Approximate values from a learned model for materials that may not exist (not simulated directly).

According to ML-r2SCAN+rVV10, NbVSe2(10-10) (P6_3/mmc, no. 194) has an E_surf of 1.25 J/m2.